Neural-network predictions for real and hypothetical materials:

Compound	Space group	Case	Functional	Remark	Result
ScB12/InAlAs2(001)	-	-	ML-r²SCAN	-	interface energy 1.53 J/m²
C8H7ClN2	C2/c, #15	-	ML-r2SCAN+rVV10	-	predicted band gap 3.06 eV
(110)-oriented SrSmAlO4 surface	I4mm, #107	-	ML-r²SCAN	4f levels left out	ionization energy 5.91 eV
Zr5ON4	Amm2	(010) surface	ML-r²SCAN	-	work function 2.51 eV